Machine-learning estimates, not calculations

alpha-CaF₂, Sn_Ca-Ta_Ca / surrogate hybrid DFT (HSE06) / complex binding energy (positive = bound) for Sn_Ca•• + Ta_Ca•• → (Sn_Ca-Ta_Ca)•••• -1 eV
Si2N2O in Cmc21, O on N's site next to interstitial Li / ML-estimated hybrid DFT (HSE06) / complex binding energy (positive = bound) for O_N• + Liᵢ• → (O_N-Liᵢ)•• -1.15 eV
A-type La₂O₃, F_O-Lu_La / ML-hybrid DFT (HSE06) / complex binding energy (positive = bound) for F_O• + Lu_La× → (F_O-Lu_La)• 0.11 eV
ZnTe in F-43m, La on Zn's site next to interstitial Ni / ML-predicted hybrid DFT (HSE06) / complex binding energy (positive = bound) for La_Zn• + Niᵢ× → (La_Zn-Niᵢ)• 0.15 eV
low quartz (O₂Si), Si_O-V_O / estimated hybrid DFT (HSE06) / complex binding energy (positive = bound) for Si_O′ + V_O× → (Si_O-V_O)′ 1.37 eV
m-O₂Zr, In_Zr-Sn_Zr / ML-hybrid DFT (HSE06) / complex binding energy (positive = bound) for In_Zr′ + Sn_Zr′′ → (In_Zr-Sn_Zr)′′′ -0.18 eV
monoclinic HfO₂, complex formed by a sodium atom occupying a hafnium lattice site and the vanadium interstitial / surrogate hybrid DFT (HSE06) / complex binding energy (positive = bound) for Na_Hf′′′ + vanadiumᵢ× → (Na_Hf-vanadiumᵢ)′′′ 0.64 eV
alpha-quartz GeO₂, Ca_Ge-Geᵢ / ML-estimated hybrid DFT (HSE06) / complex binding energy (positive = bound) for neutral pair from neutral constituents 7 eV
4H-CSi in No. 186, complex formed by a gallium atom occupying a carbon lattice site and a vanadium atom occupying a silicon lattice site / ML-predicted hybrid DFT (HSE06) / complex binding energy (positive = bound) for Ga_C′ + vanadium_Si′ → (Ga_C-vanadium_Si)′′ -0.29 eV
CuAu-type As₂GaIn, Sb_Ga-Se_As, compositionally ordered alloy / estimated hybrid DFT (HSE06) / complex binding energy (positive = bound) for p-type limit, E_F = E_v -0.93 eV
anatase O₂Ti in No. 141, Ca_Ti-Nᵢ / ML-hybrid DFT (HSE06) / complex binding energy (positive = bound) for Ca_Ti′′ + Nᵢ• → (Ca_Ti-Nᵢ)′ 0.58 eV
zinc blende InP in No. 216, C_P-Te_P / ML-hybrid DFT (HSE06) / complex binding energy (positive = bound) for C_P′ + Te_P• → (C_P-Te_P)× 0.39 eV
bromellite (BeO), Fe_Be-Cuᵢ / estimated hybrid DFT (HSE06) / complex binding energy (positive = bound) for Fe_Be′′ + Cuᵢ′ → (Fe_Be-Cuᵢ)′′′ 0.5 eV
bixbyite O₃Y₂, As_O-Nb_Y / ML-predicted hybrid DFT (HSE06) / complex binding energy (positive = bound) for As_O• + Nb_Y•• → (As_O-Nb_Y)••• 0.48 eV
wurtzite AlN in P63mc, C on N's site next to interstitial Li / estimated hybrid DFT (HSE06) / complex binding energy (positive = bound) for E_F = E_v + E_g/2 0.98 eV
diamond cubic Si in No. 227, B_Si-S_Si / ML-hybrid DFT (HSE06) / complex binding energy (positive = bound) for p-type limit, E_F = E_v 0.8 eV